At the ML-HSE level, Ga2Cu2MoWO10 (C2) shows an ion-clamped dielectric constant of 5.01.